Learned estimates of DFT results for known or invented materials (not calculations):

compound  theory  shortest interatomic distance across the interface [angstrom]
tetragonal In2S3(001) with a tetragonal Ni3P(110) overlayer  ML-r2SCAN+rVV10  2.20
tetragonal ZnSnAs2(101) with a hexagonal TaB2(0001) overlayer  ML-r2SCAN+rVV10  2.53
rhombohedral Ga3PO7(11-20) with a hexagonal ZnO(10-10) overlayer  ML-r2SCAN+rVV10  1.85
P63/mmc WSe2(0001) on P42/nmc ZrO2(100)  ML-r2SCAN+rVV10  3.03
tetragonal Cu2CdSnS4(001) with a hexagonal MoSe2(0001) overlayer  ML-r2SCAN+rVV10  2.62
cubic GaAs(100) with a tetragonal NbAs(001) overlayer, coincidence cell 2  ML-r2SCAN+rVV10  2.56
orthorhombic ScAlO3(001) with a tetragonal MnPt(110) overlayer  ML-r2SCAN+rVV10  1.94
tetragonal BaNb7O9(001) with a trigonal Hf2N2S(01-11) overlayer, coincidence cell 2  ML-r2SCAN+rVV10  2.16
P31c Si3N4(10-10) on R-3 La4Ti3O12(0001)  ML-r2SCAN+rVV10  1.65
tetragonal ThCl4(101) with a cubic GaN(110) overlayer  ML-r2SCAN+rVV10  2.25
P2/c MgWO4(110) on P63mc BeO(10-10)  ML-r2SCAN+rVV10  1.66
cubic SnF3(100) with a SiO2(101) (I-42d) overlayer, coincidence cell 2  ML-r2SCAN+rVV10  1.61
rhombohedral Bi2Te3(0001) with a hexagonal K3As(0001) overlayer  ML-r2SCAN+rVV10  3.38
hexagonal MoP(0001) with a hexagonal GaN(10-10) overlayer  ML-r2SCAN+rVV10  2.06
trigonal Cs2PtC2(10-10) with a cubic PbTiO3(110) overlayer  ML-r2SCAN+rVV10  2.99
Fm-3m PbS(110) on Pnma NiSi(001)  ML-r2SCAN+rVV10  2.19
I-4 ZnGa2Te4(100) on F-43m CdSe(100)  ML-r2SCAN+rVV10  2.42
Ia-3 Pr2O3(100) on Fm-3m Ag(100)  ML-r2SCAN+rVV10  2.22
cubic RuS2(100) with a tetragonal In(110) overlayer  ML-r2SCAN+rVV10  2.65
Pbca PdSe2(001) on Pm-3m ZrIr3(100)  ML-r2SCAN+rVV10  2.43
hexagonal InN(11-20) with a tetragonal BaHfN2(001) overlayer, coincidence cell 2  ML-r2SCAN+rVV10  2.26
Fm-3m ThO2(111) on P63mc ZnO(10-10)  ML-r2SCAN+rVV10  1.98
rhombohedral BaSiF6(11-20) with a monoclinic SrNb2O6(010) overlayer  ML-r2SCAN+rVV10  2.29
cubic BeSe(110) with a TiSi2(111) (Fddd) overlayer  ML-r2SCAN+rVV10  2.26